amorphous Co78Bi22 oxide / ML-r2SCAN meta-GGA (remark: a learned potential made the glass) / DC dielectric constant: 17.2
non-crystalline In25Si17Te58 / ML-r2SCAN meta-GGA (remark: a learned potential made the glass) / DC dielectric constant: 16.4
non-crystalline HfO2-SiO2-TiO2-BaO (30 mol% SiO2, 21 mol% TiO2 and 6 mol% BaO, balance HfO2) / ML-r2SCAN meta-GGA (remark: a learned potential made the glass) / DC dielectric constant: 13.3
non-crystalline In0.68Ga0.32O1.5 / ML-r2SCAN meta-GGA (remark: a learned potential made the glass) / DC dielectric constant: 14.9
non-crystalline H0.51N0.21B0.19C0.09 (2.002 g/cm3) / ML-r2SCAN meta-GGA (remark: a learned potential made the glass) / DC dielectric constant: 5.29
non-crystalline Si0.41Zr0.38Ge0.21O2 / ML-r2SCAN meta-GGA (remark: a learned potential made the glass) / DC dielectric constant: 9.0
non-crystalline As32Ge55Se13 / ML-r2SCAN meta-GGA (remark: a learned potential made the glass) / DC dielectric constant: 21.9
non-crystalline Si0.31N0.69 (2.854 g/cm3) / ML-r2SCAN meta-GGA (remark: a learned potential made the glass) / DC dielectric constant: 8.2
non-crystalline Ta2O5-GeO2-SiO2-B2O3 (21.5 mol% GeO2, 13.2 mol% SiO2 and 5 mol% B2O3, balance Ta2O5) / ML-r2SCAN meta-GGA (remark: a learned potential made the glass) / DC dielectric constant: 14.2
non-crystalline Ta2O5-ZrO2-La2O3 (43 mol% Ta2O5 and 13.3 mol% La2O3, balance ZrO2) / ML-r2SCAN meta-GGA (remark: a learned potential made the glass) / DC dielectric constant: 21.1
non-crystalline In2O3-GeO2-Al2O3 (32.8 mol% In2O3 and 13.1 mol% Al2O3, balance GeO2) / ML-r2SCAN meta-GGA (remark: a learned potential made the glass) / DC dielectric constant: 11.7
non-crystalline Ge73Si12Te15 / ML-r2SCAN meta-GGA (remark: a learned potential made the glass) / DC dielectric constant: 22.7
non-crystalline Ge28La23Sb14Te35 / ML-r2SCAN meta-GGA (remark: a learned potential made the glass) / DC dielectric constant: 28.9
amorphous Ta87Hf13 oxide / ML-r2SCAN meta-GGA (remark: a learned potential made the glass) / DC dielectric constant: 18.8
non-crystalline Si0.67B0.17Al0.16OxNy (N/(N+O) = 0.6) / ML-r2SCAN meta-GGA (remark: a learned potential made the glass) / DC dielectric constant: 6.89
non-crystalline In2O3-Al2O3-TiO2 (34.7 mol% TiO2 and 30.6 mol% Al2O3, balance In2O3) / ML-r2SCAN meta-GGA (remark: a learned potential made the glass) / DC dielectric constant: 15.0
non-crystalline La2O3-P2O5-Nb2O5-GeO2 (28 mol% La2O3, 24.6 mol% P2O5 and 16.9 mol% Nb2O5, balance GeO2) / ML-r2SCAN meta-GGA (remark: a learned potential made the glass) / DC dielectric constant: 13.6
non-crystalline Te0.8Ta0.2O2.1 / ML-r2SCAN meta-GGA (remark: a learned potential made the glass) / DC dielectric constant: 23.8
amorphous Si47B29Al24 oxide / ML-r2SCAN meta-GGA (remark: a learned potential made the glass) / DC dielectric constant: 4.31
amorphous Zr66La19Ta9Hf6 oxide / ML-r2SCAN meta-GGA (remark: a learned potential made the glass) / DC dielectric constant: 23.7
non-crystalline B2O3-SiO2-Al2O3-La2O3 (21.4 mol% B2O3, 19 mol% Al2O3 and 18.3 mol% La2O3, balance SiO2) / ML-r2SCAN meta-GGA (remark: a learned potential made the glass) / DC dielectric constant: 9.3
amorphous Al38Si35Zn27 oxide / ML-r2SCAN meta-GGA (remark: a learned potential made the glass) / DC dielectric constant: 7.41
non-crystalline Sc2O3-GeO2-B2O3 (34.3 mol% Sc2O3 and 11.7 mol% B2O3, balance GeO2) / ML-r2SCAN meta-GGA (remark: a learned potential made the glass) / DC dielectric constant: 11.8
amorphous Fe44Zr36Si20 oxide / ML-r2SCAN meta-GGA (remark: a learned potential made the glass) / DC dielectric constant: 14.6
amorphous Zn88In12 oxide / ML-r2SCAN meta-GGA (remark: a learned potential made the glass) / DC dielectric constant: 12.7
non-crystalline TiO2-Ta2O5-HfO2-ZrO2 (29.9 mol% HfO2, 16.1 mol% ZrO2 and 14.9 mol% Ta2O5, balance TiO2) / ML-r2SCAN meta-GGA (remark: a learned potential made the glass) / DC dielectric constant: 22.2
non-crystalline Ta0.84Al0.08La0.08O2.34 / ML-r2SCAN meta-GGA (remark: a learned potential made the glass) / DC dielectric constant: 17.9
non-crystalline Al0.82La0.18O1.5 / ML-r2SCAN meta-GGA (remark: a learned potential made the glass) / DC dielectric constant: 11.7
amorphous Se38In32Si30 oxide / ML-r2SCAN meta-GGA (remark: a learned potential made the glass) / DC dielectric constant: 8.5
non-crystalline Al77H23 (2.096 g/cm3) / ML-r2SCAN meta-GGA (remark: a learned potential made the glass) / DC dielectric constant: 14.1
non-crystalline HfO2-ZrO2-SrO (32 mol% ZrO2 and 28 mol% SrO, balance HfO2) / ML-r2SCAN meta-GGA (remark: a learned potential made the glass) / DC dielectric constant: 17.8
non-crystalline Y0.92Sc0.08O1.5 / ML-r2SCAN meta-GGA (remark: a learned potential made the glass) / DC dielectric constant: 18.3